interface between ScIr and Si (110) | ML-r2SCAN with HSE06 band edges (remark: this method failed a lab check) | n-type Schottky barrier: 0.3 eV
SiV<sub>6</sub>W (space group Pm-3, #200) | ML-r²SCAN | ω<sub>p</sub>: 2.8 eV